Surrogate-model predictions

* hexagonal Ru(10-10)/MoSi2-type TaNi₂(001) junction: ML-r2SCAN+rVV10 ideal work of separation (W_sep) 5.1 J m-2
* Fm-3m CdO(100) on I4/mmm XeF2(101): ML-r2SCAN+rVV10 ideal work of separation (W_sep) 0.4 J m-2
* P6222 NbSi2(10-10) on P212121 Ag2GeO3(011): ML-r2SCAN+rVV10 (remark: this method failed a lab check: work of separation) ideal work of separation (W_sep) 2.84 J m-2
* hexagonal Mg(0001)/A15 Nb₃Au(100) junction: ML-r2SCAN+rVV10 ideal work of separation (W_sep) 2.51 J m-2
* bcc Mo(111)/β-WP₂(111) junction: ML-r2SCAN+rVV10 ideal work of separation (W_sep) 4.04 J m-2
* hexagonal MnSb(10-11)/tetragonal AgGaSe₂(110) junction: ML-r2SCAN+rVV10 (remark: this method failed a lab check: work of separation) ideal work of separation (W_sep) 0.96 J m-2
* L12 VRh₃(110)/columbite CaNb₂O₆(010) junction: ML-r2SCAN+rVV10 (remark: this method failed a lab check: work of separation) ideal work of separation (W_sep) 1.99 J m-2
* Pm-3m NiAl(110) on Pm-3m TiRe(100): ML-r2SCAN+rVV10 ideal work of separation (W_sep) 4.17 J m-2